Estimated by a model fitted to DFT

Compound  Theory  Ideal work of separation [J m⁻²]
Ru5Si3 (010)/Ta2AlC (0001) stack  ML-r²SCAN+rVV10  5.4
strontium nitride bromide (0001)/tellurium (10-10) stack  ML-r²SCAN+rVV10  0.2
Pm-3m PrHg(110) on Pm-3m ScPd3(110)  ML-r²SCAN+rVV10  3.2
silver (100)/ruthenium aluminide (111) stack  ML-r²SCAN+rVV10  2.7